Surrogate-model predictions

CsCl-type YbPd(111)/tetragonal YB4(110) junction; estimated r²SCAN+rVV10; work of separation (WoS) 3.76 J m-2
CsCl-type YAg(100)/cubic PrN(100) junction; estimated r²SCAN+rVV10 (remark: this method failed a lab check: work of separation); work of separation (WoS) 2.24 J m-2
orthorhombic ZrPtGe(001)/tetragonal K2MgH4(001) junction; estimated r²SCAN+rVV10 (remark: this method failed a lab check: work of separation); work of separation (WoS) 0.96 J m-2
tetragonal Ta2Ni(101)/orthorhombic MgSiN2(100) junction; estimated r²SCAN+rVV10 (remark: this method failed a lab check: work of separation); work of separation (WoS) 2.94 J m-2
tetragonal NbP(101)/orthorhombic Ni2Si(001) junction; estimated r²SCAN+rVV10; work of separation (WoS) 3.42 J m-2
cubic KMgF3(100)/cubic Rb3AuO(100) junction; estimated r²SCAN+rVV10; work of separation (WoS) 0.34 J m-2
orthorhombic Sr2Ta2O7(010)/cubic CoAl2O4(100) junction; estimated r²SCAN+rVV10; work of separation (WoS) 1.33 J m-2
tetragonal Nb3B2(100)/NaCl-type TbAs(100) junction; estimated r²SCAN+rVV10; work of separation (WoS) 2.38 J m-2
Cmcm Nb2B3(010) on P42/mnm MoO2(100); estimated r²SCAN+rVV10; work of separation (WoS) 3.07 J m-2
In(101)/diamond-structured C(111) interface; estimated r²SCAN+rVV10 (remark: this method failed its lab check); interfacial cleavage energy 0.55 J m-2
Pnma Pt3Ge2(001) on R-3m Cs2O(0001); estimated r²SCAN+rVV10 (remark: this method failed a lab check: work of separation); work of separation (WoS) 0.53 J m-2
orthorhombic PtGe(001)/tetragonal Mo2N(001) junction; estimated r²SCAN+rVV10; work of separation (WoS) 2.49 J m-2
hexagonal Tm(0001)/cubic ScPt3(111) junction; estimated r²SCAN+rVV10; work of separation (WoS) 4.11 J m-2
hexagonal Cr2AlC(0001)/orthorhombic Cu3Sn(100) junction; estimated r²SCAN+rVV10; work of separation (WoS) 4.2 J m-2
cubic Nb3Sn(100)/orthorhombic HfSi(210) junction; estimated r²SCAN+rVV10; work of separation (WoS) 3.61 J m-2
hexagonal Zr5Si3(10-10)/orthorhombic Sb2S3(100) junction; estimated r²SCAN+rVV10 (remark: this method failed a lab check: work of separation); work of separation (WoS) 2.89 J m-2
tetragonal Ta2Se(001)/GdFeO3-type SrRuO3(010) junction; estimated r²SCAN+rVV10; work of separation (WoS) 0.72 J m-2
cubic TmAu(100)/CuAu-type NbIr(110) junction; estimated r²SCAN+rVV10; work of separation (WoS) 3.61 J m-2
hexagonal WC(11-20)/tetragonal MoSi2(101) junction; estimated r²SCAN+rVV10; work of separation (WoS) 3.76 J m-2
tetragonal TiAlN2(001) [rock salt (100)]/cubic GaP(110) junction; estimated r²SCAN+rVV10 (remark: this method failed a lab check: work of separation); work of separation (WoS) 1.27 J m-2
tetragonal PdHg(110)/monoclinic Bi2Se3O10(11-1) junction; estimated r²SCAN+rVV10 (remark: this method failed a lab check: work of separation); work of separation (WoS) 0.53 J m-2
hexagonal YSi2(11-20)/orthorhombic PdGe(011) junction; estimated r²SCAN+rVV10; work of separation (WoS) 1.64 J m-2
P63/mmc Nb2GaC(0001) on P63/mmc PtSn(10-10); estimated r²SCAN+rVV10; work of separation (WoS) 3.31 J m-2
cubic TiC(100)/cubic CdF2(110) junction; estimated r²SCAN+rVV10 (remark: this method failed a lab check: work of separation); work of separation (WoS) 1.26 J m-2
rhombohedral BaSiF6(10-10)/t-ZrO2(001) junction; estimated r²SCAN+rVV10; work of separation (WoS) 0.47 J m-2
L12-ordered CuAu3(110)/orthorhombic Pb3O4(100) junction; estimated r²SCAN+rVV10 (remark: this method failed a lab check: work of separation); work of separation (WoS) 1.12 J m-2
tetragonal W2B(001)/cubic LaAlO3(100) junction; estimated r²SCAN+rVV10 (remark: this method failed a lab check: work of separation); work of separation (WoS) 2.83 J m-2
cubic CoSi(111)/body-centered cubic Mo(110) junction; estimated r²SCAN+rVV10; work of separation (WoS) 4.9 J m-2
Cmcm ZrSi2(001) on R-3 ZnSnF6(01-12); estimated r²SCAN+rVV10 (remark: this method failed a lab check: work of separation); work of separation (WoS) 0.9 J m-2
tetragonal Nb3B2(110)/orthorhombic SrCaSi(100) junction; estimated r²SCAN+rVV10 (remark: this method failed a lab check: work of separation); work of separation (WoS) 2.06 J m-2
hexagonal Zn(0001)/tetragonal TiAl3(001) junction; estimated r²SCAN+rVV10; work of separation (WoS) 2.55 J m-2
monoclinic Ni3Sn4(20-1)/hexagonal Pt2Ge(10-11) junction; estimated r²SCAN+rVV10; work of separation (WoS) 2.59 J m-2